Machine-learning estimates, not calculations

Within ML-estimated HSE06, the 1NN complex of substitutional Sr on the Ga site with Se on the O sublattice in β-Ga2O3 (C2/m) is found to have a complex binding energy with E_F at the host's own trapped hole's level of 1.54 eV.